film of P6_3/mmc Zn(0001) on P-4m2 Si3Ge(112) [diamond structure (110)]
functional: ML-r²SCAN+rVV10 with HSE06 band edges
remark: this method failed a lab check
electron barrier: 0.50 eV